glassy zirconium silicon hafnium oxide (Si/(Zr+Si+Hf) = 0.37, Hf/(Zr+Si+Hf) = 0.1) | ML-r2SCAN+rVV10 (remark: a learned potential made the glass) | formation energy per atom (E<sub>form</sub>): -3.38 eV per atom
amorphous Si40La38Hf13Al9 oxide | ML-r2SCAN+rVV10 (remark: a learned potential made the glass) | formation energy per atom (E<sub>form</sub>): -3.44 eV per atom
glassy TaTiScO<sub>x</sub> (Ta:Ti:Sc = 55:38:7) | ML-r2SCAN+rVV10 (remark: a learned potential made the glass) | formation energy per atom (E<sub>form</sub>): -3.17 eV per atom
glassy TaHfInO<sub>x</sub> (Ta:Hf:In = 50:27:23) | ML-r2SCAN+rVV10 (remark: a learned potential made the glass) | formation energy per atom (E<sub>form</sub>): -3.01 eV per atom